ScAsO4 (I4_1/amd, no. 141), substitutional selenium impurity at the arsenic site (Se_As) by ML-r2SCAN with HSE06 band edges (remark: further charges may be stable) → transition level ε(+/0) measured from the VBM 4.0 eV
Au2NiBa (R-3m, no. 166) by ML-DFT (r2SCAN) → ħω_p 3.8 eV